# Estimates from a network trained on simulations for materials that may not exist

## CuMnAs(110) deposited on c-BN(110)
ML-r2SCAN+rVV10 results
remark: this method failed a lab check
work of separation: 0.94 J/m²